Estimated by a model fitted to DFT

Within ML-r2SCAN, the interstitial Ni atom with charge +2 in ZrO2 (tetragonal) is found to have an energy barrier for diffusion (excluding formation) of 2.3 eV.

Interstitially diffusing Ca carrying total charge +2 in BN (zinc-blende) was studied in ML-predicted r2SCAN, where its activation energy for migration equals 2.04 eV.